Output of a DFT surrogate for materials that may not exist (not calculations).

We ran ML-r²SCAN+rVV10 on V(110) in contact with Sr2TiO4(001) (K2NiF4 structure) (remark: this method failed a lab check) and found that its separation work is 1.6 J/m².